Neural-network predictions for known or invented materials (not simulated directly)

Calculations on Pm-3m TaIr3(100) on Fm-3m NaCl(100) with ML-r2SCAN+rVV10 with HSE06 band edges (remark: this method failed a lab check) yield an n-SBH of 1.96 eV.
With ML-r2SCAN+rVV10 with HSE06 band edges, we obtain for orthorhombic BaCeO<sub>3</sub> (010) contacted by tetragonal Fe<sub>2</sub>B (101) (remark: this method failed a lab check) an n-SBH of 1.16 eV.
Calculations on tetragonal SrZnF<sub>4</sub> (001) contacted by orthorhombic BaPd (010) with ML-r2SCAN+rVV10 with HSE06 band edges (remark: this method failed a lab check) yield an n-SBH of 0.65 eV.
With ML-r2SCAN+rVV10 with HSE06 band edges, we obtain for monoclinic LuTaO<sub>4</sub> (010) contacted by cubic HfRu (110) (remark: this method failed a lab check) an n-SBH of 0.92 eV.
With ML-r2SCAN+rVV10 with HSE06 band edges, we obtain for P6/mmm LaZn5(0001) on P42/mbc PdSe(110) (remark: this method failed a lab check) an n-SBH of 0.05 eV.
With ML-r2SCAN+rVV10 with HSE06 band edges, we obtain for monoclinic Ga<sub>2</sub>O<sub>3</sub> (100) contacted by orthorhombic PdSi (101) (remark: this method failed a lab check) an n-SBH of 0.42 eV.
Calculations on P-62m TaN(10-11) on P-43m Cu3VSe4(110) with ML-r2SCAN+rVV10 with HSE06 band edges (remark: this method failed a lab check) yield an n-SBH of 0.64 eV.
With ML-r2SCAN+rVV10 with HSE06 band edges, we obtain for orthorhombic PbO (100) contacted by cubic PrH<sub>2</sub> (111) (remark: this method failed a lab check; 4f levels left out) an n-SBH of 0.09 eV.